Approximate values from a learned model for known or invented materials.

With ML-DFT (r2SCAN), we obtain for the (10-10) surface of Mg5AlNi4Sn2 (P63mc) a work function of 3.77 eV.